In place of calculations or measurements, all entries below give a machine-learned model's estimate of what the named method would yield. Some random noise has been added.

For a system consisting of an interstitial C atom complexed with As-site Br in cubic BAs (F-43m), the ML-estimated HSE06 pair binding energy for neutral pair from neutral constituents (positive means attraction) is 2.0 eV.
For the As_Sn–C_O pair in tetragonal SnO, we find the ML-estimated HSE06 pair binding energy (energy released on pairing) for neutral defects to be 1.4 eV.
[ML-estimated HSE06] The binding energy (positive if they attract) (between neutral defects) for a vacancy of Ga next to Al on Ga's site in InGaZnO4 (P2/m, an ordered alloy) is 0.31 eV.
Result for the (Fe$_\text{i}$–S$_\text{i}$) defect complex in quartz (silicon(IV) oxide) (P3$_{2}$21), ML-estimated HSE06 level, binding energy E$_{b}$ (energy cost of separating the pair) for neutral pair from neutral constituents: 3.8 eV.
Turning to Ba on Si's site next to Hf on Si's site in α-quartz SiO2 (P3221), the ML-estimated HSE06 pair binding energy (neutral pair from neutral constituents, energy cost of separating the pair) amounts to 0.2 eV.
When interstitial Fe next to interstitial Fe in h-BN (P63/mmc) is treated with ML-estimated HSE06, the binding energy (positive if they attract) (between neutral defects) is 1.9 eV.
For reference, the ML-estimated HSE06 pairwise binding energy for one Sc atom in place of a host W atom with an extra Au atom on the monolayer as its nearest neighbour in monolayer WSe2 (remark: all defects neutral) is 1.22 eV.
ML-estimated HSE06 pair binding energy (neutral defects, positive means attraction) for a silicon-on-oxygen substitution complexed with ruthenium in an interstitial position in rutile GeO$_{2}$: about 4.0 eV.
This section concerns Cu on Ga's site next to F on O's site in β-Ga2O3 (C2/m), whose binding energy (positive if they attract) (between neutral defects) in ML-estimated HSE06 is 3.1 eV.
When a substitutional N impurity paired with interstitial Au in cubic diamond (C) is treated with ML-estimated HSE06, the binding energy (positive if they attract) (between neutral defects) is about 4.82 eV.
